# Values estimated by a neural network for real and hypothetical materials (not simulated directly)

Crystal & Symmetry & System & Functional & Remark & Result \\
\hline
InAlSb (31.25% In)/AlAsSb (75% Sb) heterojunction, strained to InAs (110) & - & - & ML-HSE06 + spin-orbit coupling & this method failed a lab check & CBO (second layer − the first layer) 0.0 eV \\
K2V(PO4)2 & C2/m & - & ML-r2SCAN+U & - & m$_h$* 9 m₀ \\
Bi1 Br2 Na1 Te1 & Cmcm, No. 63 & - & ML-HSE06 & - & estimated VBM–CBM gap 1.8 eV \\
P & Cmce & dilute N solute on P's site & ML-r2SCAN+rVV10 & - & solution energy referenced to the solute's elemental chemical potential 1.2 eV \\
O6 Sc3 Y1 & R$\bar{3}$, No. 148 & $\mathrm{V_{Y}}$ defect & ML-r2SCAN with HSE06 band edges & further charges may be stable & charge-state transition level (+1/0) referenced to the VBM 1.2 eV \\
Ag6 Ba2 Ga1 Zn1 & R$\bar{3}$m, No. 166 & - & ML-r2SCAN & - & estimated VBM–CBM gap 0.0 eV \\
BN (0001) [P6$_3$/mmc]/CaGeN$_2$ (100) [I$\bar{4}$2d] & - & - & ML-r2SCAN+rVV10 with HSE06 band edges & - & VBO (film − the substrate) -0.8 eV \\
LaErO3 & Pnma & - & ML-r2SCAN & - & average electron effective mass 5 m₀ \\
Ba1 Ni1 O2 & P3$_1$21, No. 152 & - & ML-r2SCAN & - & Tr(κ$_L$)/3 of the isotopically pure material at room temperature (BTE, r2SCAN functional) 3.2 W/mK \\
PdGeO3 & C2/c & - & ML-r2SCAN+U and HSE06 & - & high-frequency dielectric constant 4.3 \\
Ag1 O2 Sc1 & P6$_3$/mmc, No. 194 & - & ML-r2SCAN+rVV10 & - & m$_h$* 1.9 m₀ \\
Ba1 P8 Si6 (100) surface & I$\bar{4}$m2, No. 119 & from the bulk band edges & ML-r2SCAN & - & ionization potential (IP) 5.1 eV \\